{"formula": "Ti3Ta on amorphous HfO2 with 4.5 O/nm² between them", "xc": "ML-r2SCAN", "remark": "a learned potential made the glass; this method failed a lab check", "effective work function (EWF) [eV]": 3.68}